ML estimates for known or invented materials (not first-principles results):

When a S antisite on the Hg site in orthorhombic Hg1 Mg1 S2 (space group Pmn2_1, No. 31) is calculated with ML-HSE06 (remark: further charges may be stable), the donor level (+/0) below Ec is 1.30 eV.